Estimates for ideal, clean interfaces

| formula | functional | remark | work of separation per unit area [J/m²] |
|---|---|---|---|
| R-3m RbDyO2(0001) on P-3m1 La2O3(01-11) | ML-predicted r2SCAN+rVV10 | - | 0.21 |
| cubic HfRu(111)/orthorhombic hafnium pentatelluride (010) interface | ML-predicted r2SCAN+rVV10 | - | 2.1 |
| tetragonal tin dioxide (100)/orthorhombic TlAgTe(100) interface | ML-predicted r2SCAN+rVV10 | - | 0.65 |
| cubic PtIn2(111)/orthorhombic Hf3AlN(001) interface | ML-predicted r2SCAN+rVV10 | - | 2.21 |
| cubic rubidium auride (110)/orthorhombic potassium peroxide (110) interface | ML-predicted r2SCAN+rVV10 | - | 0.43 |
| cubic Co2FeAl(111)/cubic Ti3AlC(100) interface | ML-predicted r2SCAN+rVV10 | - | 4.04 |
| tetragonal tantalum dioxide (101)/orthorhombic BaSiN2(010) interface | ML-predicted r2SCAN+rVV10 | this method failed a lab check: work of separation | 0.49 |
| cubic tantalum(100)/tetragonal Hf2Ge(211) interface | ML-predicted r2SCAN+rVV10 | - | 3.8 |